Within ML-r2SCAN, LaSe3PtB in P6/mmm is found to have an estimated band gap including spin-orbit coupling of 0.20 eV. Si11H12F6 in P-1 was studied in ML-HSE06, where its estimated band gap including spin-orbit coupling equals 3.46 eV.